{"compound": "GaZn₂Ge", "space_group": "P-31m, No. 162", "method": "ML-r2SCAN", "spectral width of the hyperbolic regime [eV]": 0.000}
{"compound": "GaCoSi4Ni4Rh4", "space_group": "Cm", "method": "ML-r2SCAN", "spectral width of the hyperbolic regime [eV]": 0.000}
{"compound": "Ag₅Sc₂", "space_group": "Ibam, No. 72", "method": "ML-r2SCAN", "spectral width of the hyperbolic regime [eV]": 0.000}
{"compound": "Zn₂ZrSi₂", "space_group": "Cmcm, No. 63", "method": "ML-r2SCAN", "spectral width of the hyperbolic regime [eV]": 0.000}